ML-DFT (r2SCAN) predicts that amorphous SiZrYO<sub>x</sub>N<sub>y</sub> (Si:Zr:Y = 68:27:5, O:N = 53:47) (remark: a learned potential made the glass) has a static dielectric constant of 11.6. ML-DFT (r2SCAN) gives amorphous Al69B31 oxynitride with 40% N (remark: a learned potential made the glass) a static dielectric constant of 8.0. ML-DFT (r2SCAN) predicts that amorphous As<sub>0.19</sub>Te<sub>0.45</sub>Se<sub>0.36</sub> (remark: a learned potential made the glass) has a static dielectric constant of 22.1. ML-DFT (r2SCAN) predicts that amorphous Si<sub>0.26</sub>N<sub>0.25</sub>O<sub>0.07</sub>H<sub>0.42</sub> (ρ = 2.686 g/cm³) (remark: a learned potential made the glass) has a static dielectric constant of 6.96. ML-DFT (r2SCAN) gives amorphous TaAlO<sub>x</sub>N<sub>y</sub> (Ta:Al = 63:37, O:N = 77:23) (remark: a learned potential made the glass) a static dielectric constant of 16.7. ML-DFT (r2SCAN) predicts that amorphous Nb<sub>0.44</sub>La<sub>0.41</sub>Zn<sub>0.15</sub>O<sub>1.865</sub> (remark: a learned potential made the glass) has a static dielectric constant of 22.7. ML-DFT (r2SCAN) gives amorphous Zn<sub>0.59</sub>In<sub>0.31</sub>W<sub>0.1</sub>O<sub>1.355</sub> (remark: a learned potential made the glass) a static dielectric constant of 15.8. ML-DFT (r2SCAN) gives amorphous Sn54Ga30Ni16 oxide (remark: a learned potential made the glass) a static dielectric constant of 13.7. ML-DFT (r2SCAN) predicts that amorphous Pb<sub>0.5</sub>Al<sub>0.36</sub>Ti<sub>0.14</sub>O<sub>1.32</sub> (remark: a learned potential made the glass) has a static dielectric constant of 16.7. ML-DFT (r2SCAN) predicts that amorphous Nb<sub>0.57</sub>N<sub>0.43</sub> (ρ = 2.604 g/cm³) (remark: a learned potential made the glass) has a static dielectric constant of 17.3. ML-DFT (r2SCAN) gives amorphous La41Hf30Sc29 oxide (remark: a learned potential made the glass) a static dielectric constant of 22.4. ML-DFT (r2SCAN) gives amorphous B<sub>0.47</sub>Si<sub>0.22</sub>C<sub>0.2</sub>N<sub>0.11</sub> (ρ = 2.394 g/cm³) (remark: a learned potential made the glass) a static dielectric constant of 14.5.